Surrogate-model predictions for real and hypothetical materials (not simulated directly):

Compound & Symmetry & Case & Theory & Remark & Result \\
\hline
orthorhombic NbTi₃B₄ & Amm2, no. 38 & - & ML-PBEsol & - & predicted VBM–CBM gap 0.0 eV \\
monoclinic CoGa₄Zr₅HfLa & P2/m, no. 10 & - & ML-r2SCAN & - & predicted VBM–CBM gap 0.0 eV \\
Cs2CeAs2O6 & C2/m & - & ML-r²SCAN+rVV10 & - & ΔHf -2.2 eV/atom \\
Mo (110) on top of Ta₃N₅ (110) & - & - & ML-r²SCAN+rVV10 & this method failed a lab check & interfacial cleavage energy 2.7 J/m² \\
rhombohedral PdSe & R-3m, no. 166 & - & ML-LDA & - & ΔHf -0.3 eV/atom \\
orthorhombic Pb₄Au & Ccce, no. 68 & - & ML-r2SCAN & - & ΔHf 0.0 eV/atom \\
YCuO2 & P63/mmc & Gd on Cu's site & ML-HSE06 & further charges may be stable; 4f levels left out & acceptor level (-/0) above Ev 3.1 eV \\
Pm-3m KZnF₃ (100) on a Fm-3m GeTe (100) substrate & - & - & ML-r²SCAN+rVV10 with HSE06 band edges & - & valence band offset ΔEv (positive if lower in GeTe) -3.5 eV \\
tetragonal TiGeSb & P4/nmm, no. 129 & (001) surface plane & ML-r2SCAN & - & E_vac − EF 4.7 eV \\
rhombohedral Nb₄TaC₅ & R-3m, no. 166 & (11-23) surface plane & an ML model of the study of adsorption in HSE06 (starting from r²SCAN+rVV10's structures) & - & adsorption energy E_ads of H at the HSE06 level -0.1 eV \\
hexagonal Al₂Zn₃Cu & P6₃/mmc, no. 194 & - & ML-r²SCAN+rVV10 & - & bulk modulus K 104 GPa \\
Y2ScTi8Ni4O15 & Cm & - & ML-PBEsol & - & ρ(300 K) 98 uOhm cm \\